trigonal CaZn2P2(10-11)/monoclinic Ba3As14(010) heterostructure by ML-r2SCAN+rVV10 with HSE06 band edges → conduction band lineup (film measured from the substrate) 0.80 eV
trigonal Mg3Nb6O11(0001)/cubic SrTiO3(100) heterostructure by ML-r2SCAN+rVV10 with HSE06 band edges → conduction band lineup (film measured from the substrate) 0.56 eV
hexagonal SrIn2P2(0001)/tetragonal Zn3P2(100) heterostructure, coincidence cell 3 by ML-r2SCAN+rVV10 with HSE06 band edges → conduction band lineup (film measured from the substrate) 0.06 eV
rhombohedral KLaTe2(11-20)/double perovskite Ca3WO6(001) heterostructure by ML-r2SCAN+rVV10 with HSE06 band edges → conduction band lineup (film measured from the substrate) 0.04 eV
rock-salt LuN(100)/trigonal La2O2Se(0001) heterostructure by ML-r2SCAN+rVV10 with HSE06 band edges → conduction band lineup (film measured from the substrate) -1.19 eV
tetragonal Ba4As2O(001)/hexagonal WSe2(0001) heterostructure by ML-r2SCAN+rVV10 with HSE06 band edges → conduction band lineup (film measured from the substrate) 0.64 eV
trigonal CaI2(0001)/cubic Si(110) heterostructure by ML-r2SCAN+rVV10 with HSE06 band edges → conduction band lineup (film measured from the substrate) 1.48 eV
R-3c InF3(01-12) on P42/mnm TiO2(101) by ML-r2SCAN+rVV10 with HSE06 band edges → conduction band lineup (film measured from the substrate) 0.08 eV
rock-salt LiI(100)/tetragonal TmOI(001) heterostructure, coincidence cell 2 by ML-r2SCAN+rVV10 with HSE06 band edges (remark: 4f levels left out) → conduction band lineup (film measured from the substrate) 1.36 eV
cubic AlP(111)A/cubic BaS(100) heterostructure by ML-r2SCAN+rVV10 with HSE06 band edges → conduction band lineup (film measured from the substrate) 0.43 eV
P-3m1 MgI2(0001) on I-4 Cu2ZnSnSe4(100) by ML-r2SCAN+rVV10 with HSE06 band edges → conduction band lineup (film measured from the substrate) 2.45 eV
P63/mmc K3Sb(0001) on P-4m2 HgCdTe2(100) [zincblende (110)] by ML-r2SCAN+rVV10 with HSE06 band edges → conduction band lineup (film measured from the substrate) 0.78 eV
tetragonal AlInP2(100) [zincblende (110)]/orthorhombic FeSe2(010) heterostructure by ML-r2SCAN+rVV10 with HSE06 band edges → conduction band lineup (film measured from the substrate) -0.01 eV
cubic RbBr(100)/rhombohedral NaScO2(0001) heterostructure by ML-r2SCAN+rVV10 with HSE06 band edges → conduction band lineup (film measured from the substrate) -1.85 eV
Pnma GeSe(100) on Cmc21 Bi2SiO5(100) by ML-r2SCAN+rVV10 with HSE06 band edges → conduction band lineup (film measured from the substrate) 0.25 eV
tetragonal InGaP2(001) [zincblende (100)]/tetragonal CuInS2(110) heterostructure by ML-r2SCAN+rVV10 with HSE06 band edges → conduction band lineup (film measured from the substrate) 0.71 eV
wolframite InNbO4(010)/cubic PbSe(100) heterostructure, coincidence cell 2 by ML-r2SCAN+rVV10 with HSE06 band edges → conduction band lineup (film measured from the substrate) 1.43 eV
cubic ZnS(100)/zircon-type HfSiO4(101) heterostructure by ML-r2SCAN+rVV10 with HSE06 band edges → conduction band lineup (film measured from the substrate) -1.89 eV
F-43m CdSe(110) on R-3 Ba2BiSbO6(10-14) by ML-r2SCAN+rVV10 with HSE06 band edges → conduction band lineup (film measured from the substrate) -0.98 eV
rock-salt KF(100)/monoclinic Y2SiO5(10-1) heterostructure by ML-r2SCAN+rVV10 with HSE06 band edges → conduction band lineup (film measured from the substrate) -0.35 eV
cubic Cu3NbS4(100)/cubic ZnSe(100) heterostructure by ML-r2SCAN+rVV10 with HSE06 band edges → conduction band lineup (film measured from the substrate) -0.72 eV
Fm-3m CaS(100) on F-43m VFeSb(100) by ML-r2SCAN+rVV10 with HSE06 band edges → conduction band lineup (film measured from the substrate) 0.06 eV
cubic LiBr(100)/rhombohedral B(11-20) heterostructure by ML-r2SCAN+rVV10 with HSE06 band edges → conduction band lineup (film measured from the substrate) 0.51 eV
chalcopyrite CaGeN2(110)/rhombohedral Ga2O3(0001) heterostructure by ML-r2SCAN+rVV10 with HSE06 band edges → conduction band lineup (film measured from the substrate) 1.28 eV
cubic KBr(110)/rhombohedral MoS2(0001) heterostructure by ML-r2SCAN+rVV10 with HSE06 band edges → conduction band lineup (film measured from the substrate) 3.14 eV
cubic Si(111)/tetragonal BaO2(001) heterostructure by ML-r2SCAN+rVV10 with HSE06 band edges → conduction band lineup (film measured from the substrate) -1.85 eV
rhombohedral InSe(0001)/orthorhombic Ag2SeO4(001) heterostructure by ML-r2SCAN+rVV10 with HSE06 band edges → conduction band lineup (film measured from the substrate) -0.20 eV
rocksaline MgMoN2(10-10)/cubic BeS(110) heterostructure by ML-r2SCAN+rVV10 with HSE06 band edges → conduction band lineup (film measured from the substrate) 0.10 eV
cubic LaN(100)/hexagonal MoSe2(0001) heterostructure by ML-r2SCAN+rVV10 with HSE06 band edges → conduction band lineup (film measured from the substrate) -0.01 eV
Pnnm InS(010) on P63mc GaN(0001)A, fit 2 by ML-r2SCAN+rVV10 with HSE06 band edges → conduction band lineup (film measured from the substrate) 0.14 eV
CsCl-type TlCl(100)/rhombohedral MoS2(0001) heterostructure by ML-r2SCAN+rVV10 with HSE06 band edges → conduction band lineup (film measured from the substrate) 1.24 eV
I41/a AgTcO4(001) on Pm-3m SrMnO3(100) by ML-r2SCAN+rVV10 with HSE06 band edges → conduction band lineup (film measured from the substrate) -0.05 eV